Estimates, from a fitted model

Furthermore, ZnEr₅S₈ exhibits an ML-estimated high-frequency relative permittivity of 4.54.
Assume the ML-estimated electronic permittivity of Rb₆Pb₂O₇ is 2.93.